ML estimates for possibly hypothetical materials.

At the ML-HSE06 level, a (10$\bar{1}$2)-oriented CaP$_{2}$Zn$_{2}$ surface [#164] (from the bulk band edges) shows an ionization energy of 4.3 eV. At the ML-r2SCANh level, a neutral S vacancy in RhAsS [P213] (S-rich) shows a defect formation energy of 3.8 eV.